Y5Sn3/ZnO (0001) by ML-r2SCAN with HSE06 band edges (remark: this method failed a lab check) → electron Schottky barrier -0.50 eV
PtZn/Cd2SeTe (001) by ML-r2SCAN with HSE06 band edges (remark: this method failed a lab check) → electron Schottky barrier 0.01 eV
MgY/β-Ga2O3 (001) by ML-r2SCAN with HSE06 band edges (remark: this method failed a lab check) → electron Schottky barrier -0.10 eV
CrSi/6H-SiC (0001) by ML-r2SCAN with HSE06 band edges (remark: this method failed a lab check) → electron Schottky barrier 1.07 eV
ScNi/Si (111), with segregated Mg by ML-r2SCAN with HSE06 band edges (remark: this method failed a lab check) → electron Schottky barrier 0.29 eV
Au3Cu/Ge (111) by ML-r2SCAN with HSE06 band edges (remark: this method failed a lab check) → electron Schottky barrier 0.69 eV
YRh5/InGaP2 (001) by ML-r2SCAN with HSE06 band edges (remark: this method failed a lab check) → electron Schottky barrier 0.73 eV
Mo2C/Si (001) by ML-r2SCAN with HSE06 band edges (remark: this method failed a lab check) → electron Schottky barrier 0.48 eV